Estimated by a model fitted to DFT

polar orthorhombic HfO$_{2}$ (Pca2$_{1}$, no. 29), Br–Ta defect pair (Br$_{O}$–Ta$_{Hf}$); surrogate HSE06 hybrid DFT (remark: shallow levels aren't counted); (0/−) defect level above the top of the valence band 5.01 eV
4H-SiC, Sb–Si defect pair (Sb$_{C}$–Si$_{C}$); ML-predicted HSE06 hybrid DFT (remark: shallow levels aren't counted); (3+/2+) defect level above the top of the valence band 0.12 eV
monoclinic ZrO$_{2}$ (P2$_{1}$/c, no. 14), F–Ni defect pair (F$_{i}$–Ni$_{i}$); ML-estimated HSE06 hybrid DFT (remark: shallow levels aren't counted); (3+/2+) defect level above the top of the valence band 0.65 eV